Estimates for ideal, clean interfaces

When MgSc2S4(110) covered by LiO(11-20) is calculated with estimated r²SCAN+rVV10, the W_sep is 1.17 J/m².